| Compound | Space group | Case | Method | Ionization potential [eV] |
|---|---|---|---|---|
| BaLu2PtO5 | P4/mbm | (100) slab, from the bulk band edges | ML-HSE | 3.37 |
| potassium tetrafluoridobromate(III) | I4/mcm | (103) slab, from the bulk band edges | ML-r²SCAN | 7.50 |
| ordered Ti0.125Hf0.875O2 | Immm | (100) slab, from the bulk band edges | ML-HSE | 7.59 |
| potassium tetrachlorogallate | Pnma | (100) slab, from the bulk band edges | ML-r2SCAN+rVV10 | 7.64 |